Learned estimates of DFT results for real and hypothetical materials

When Cs2CdBi(110) surface in Cmcm is calculated with ML-r2SCAN+rVV10, the surface energy is 0.2 J/m². When Ge2Ta2O7(100) surface in Cmc2_1 is calculated with ML-r2SCAN+rVV10, the surface energy is 0.6 J/m². When the (113) surface of TiTa2Al in P4/mmm is calculated with ML-r2SCAN, the surface energy is 2.4 J/m². We ran ML-r2SCAN on PdPt3S4(10-2) surface in P2 and found that its surface energy is 0.9 J/m².